a-SiO2/CsO_x/a-HfO2 | ML-r2SCAN meta-GGA (remark: a learned potential made the glass; this method failed a lab check; the HfO2 is largely crystalline) | ΔVt: -2.185 V
a-SiO2/a-HfO2 heterostructure with a ternary oxide interlayer of 75 cation% V and 25 cation% Dy | ML-r2SCAN meta-GGA (remark: a learned potential made the glass; this method failed a lab check; the HfO2 is largely crystalline) | ΔVt: -0.215 V
a-SiO2/a-HfO2 heterostructure with a ternary oxide interlayer of 50 cation% Pr and 50 cation% Lu | ML-r2SCAN meta-GGA (remark: a learned potential made the glass; this method failed a lab check; the HfO2 is largely crystalline) | ΔVt: -0.434 V
amorphous SiO2/HfO2 with an oxide layer of 75% Ce and 25% P | ML-r2SCAN meta-GGA (remark: a learned potential made the glass; this method failed a lab check; the HfO2 is largely crystalline) | ΔVt: -0.562 V
SiO2/HfO2 (amorphous, oxide dipole layer with Ce/Lu = 50/50, Ce + Lu dose: 3.6×10¹⁴ atoms/cm²) | ML-r2SCAN meta-GGA (remark: a learned potential made the glass; this method failed a lab check; the HfO2 is largely crystalline) | ΔVt: -0.368 V
a-SiO2/a-HfO2 heterostructure with a ternary oxide interlayer of 50 cation% Mo and 50 cation% Y | ML-r2SCAN meta-GGA (remark: a learned potential made the glass; this method failed a lab check; the HfO2 is largely crystalline) | ΔVt: -0.257 V
a-SiO2/a-HfO2 heterostructure with a ternary oxide interlayer of 75 cation% Ge and 25 cation% Nb | ML-r2SCAN meta-GGA (remark: a learned potential made the glass; this method failed a lab check; the HfO2 is largely crystalline) | ΔVt: -0.105 V
a-SiO2/a-HfO2 heterostructure with a ternary oxide interlayer of 50 cation% Ca and 50 cation% Pr | ML-r2SCAN meta-GGA (remark: a learned potential made the glass; this method failed a lab check; the HfO2 is largely crystalline) | ΔVt: -0.777 V
amorphous SiO2/HfO2 with an oxide layer of 75% Na and 25% Ti | ML-r2SCAN meta-GGA (remark: a learned potential made the glass; this method failed a lab check; the HfO2 is largely crystalline) | ΔVt: -1.326 V
a-SiO2/a-HfO2 heterostructure with a ternary oxide interlayer of 50 cation% Tm and 50 cation% Y | ML-r2SCAN meta-GGA (remark: a learned potential made the glass; this method failed a lab check; the HfO2 is largely crystalline) | ΔVt: -0.318 V
a-SiO2/a-HfO2 heterostructure with a ternary oxide interlayer of 50 cation% Be and 50 cation% Sn | ML-r2SCAN meta-GGA (remark: a learned potential made the glass; this method failed a lab check; the HfO2 is largely crystalline) | ΔVt: 0.024 V
a-SiO2/a-HfO2 heterostructure with a ternary oxide interlayer of 50 cation% In and 50 cation% Te | ML-r2SCAN meta-GGA (remark: a learned potential made the glass; this method failed a lab check; the HfO2 is largely crystalline) | ΔVt: -0.430 V
amorphous SiO2/HfO2 with an oxide layer of 75% Cs and 25% Y | ML-r2SCAN meta-GGA (remark: a learned potential made the glass; this method failed a lab check; the HfO2 is largely crystalline) | ΔVt: -1.790 V
a-SiO2/a-HfO2 heterostructure with a ternary oxide interlayer of 75 cation% P and 25 cation% Sm | ML-r2SCAN meta-GGA (remark: a learned potential made the glass; this method failed a lab check; the HfO2 is largely crystalline) | ΔVt: -0.457 V
a-SiO2/a-HfO2 heterostructure with a ternary oxide interlayer of 75 cation% Tc and 25 cation% Tb | ML-r2SCAN meta-GGA (remark: a learned potential made the glass; this method failed a lab check; the HfO2 is largely crystalline) | ΔVt: -0.248 V
amorphous SiO2/HfO2 with an oxide layer of 75% Nb and 25% Th | ML-r2SCAN meta-GGA (remark: a learned potential made the glass; this method failed a lab check; the HfO2 is largely crystalline) | ΔVt: -0.201 V